Estimated by a model fitted to DFT

compound  theory  remark  work of separation [J/m²]
P-3m1 SnS2(0001) on P4/nmm CaHBr(001)  estimated r2SCAN+rVV10  -  0.2
B2 YAg (110) on a tetragonal Ag$_{2}$BaGeS$_{4}$ (100) substrate  estimated r2SCAN+rVV10  this method failed a lab check: work of separation  1.7
L21 Co$_{2}$FeAl (110) on a hexagonal Zr$_{5}$Si$_{3}$ (10$\bar{1}$0) substrate  estimated r2SCAN+rVV10  -  4
tetragonal Mo$_{5}$Si$_{3}$ (101) on a monoclinic InTaO$_{4}$ (010) substrate  estimated r2SCAN+rVV10  this method failed a lab check: work of separation  2.3
fcc Pd (111) on a cubic ScF$_{3}$ (110) substrate  estimated r2SCAN+rVV10  this method failed a lab check: work of separation  0.5
interface between Sc (0001) and B-terminated aluminium diboride-type NbB$_{2}$ (0001)  estimated r2SCAN+rVV10  this method has passed no lab check, and failed one on pairs that react  6.6
A15 Nb$_{3}$Au (111) on an orthorhombic SrH$_{2}$ (001) substrate  estimated r2SCAN+rVV10  this method failed a lab check: work of separation  1.8
hexagonal Zr$_{5}$Al$_{3}$C (10$\bar{1}$0) on a tetragonal SnO$_{2}$ (100) substrate  estimated r2SCAN+rVV10  this method failed a lab check: work of separation  4.3
B2 VTc (110) on a hexagonal TiB$_{2}$ (0001) substrate  estimated r2SCAN+rVV10  -  5.8
R-3m AgScO2(01-12) on P63/mmc Li3As(10-10)  estimated r2SCAN+rVV10  -  0.7
hexagonal SrAg$_{5}$ (10$\bar{1}$0) on a cubic TiIr$_{3}$ (111) substrate  estimated r2SCAN+rVV10  -  2.7
tetragonal MnGa (001) on a tetragonal YB$_{4}$ (110) substrate  estimated r2SCAN+rVV10  -  3.6
Im-3m Fe(111) on P63/mmc ScTe(10-13)  estimated r2SCAN+rVV10  -  2.8
cubic SrHg (100) on an oP$_{10}$-CrB$_{4}$ (101) substrate  estimated r2SCAN+rVV10  -  2.6
interface between Ca (001) and MnP-type NiSi (111)  estimated r2SCAN+rVV10  this method has passed no lab check, and failed one on pairs that react  2.4
fcc Pt (111) on a hexagonal Pt$_{2}$B (0001) substrate  estimated r2SCAN+rVV10  -  3.9